formula; method; remark; work of separation [J/m^2]
hexagonal MoN(11-20)/monoclinic YNbO4(010); ML-r²SCAN+rVV10; this method failed a lab check; 1.91
δ-NbN(100)/tetragonal NbAs(103); ML-r²SCAN+rVV10; this method failed a lab check; 1.74
R-3m Sr2NI(0001) on Fm-3m K2Pt(110), fit 2; ML-r²SCAN+rVV10; this method failed a lab check; 0.29
Im-3m Nb(110) on I-42d CuInSe2(101); ML-r²SCAN+rVV10; this method failed a lab check; 2.57